Machine-learning estimates, not calculations

4H-SiC in P63mc, P on Si's site next to Pt on C's site by ML-predicted HSE06 (remark: shallow levels aren't counted) -> transition level above valence band (+1/0) 1.71 eV
diamond cubic Si, Cu_i–P_Si by ML-predicted HSE06 -> binding energy (positive if they attract) (Fermi level at the conduction band's bottom) 0.45 eV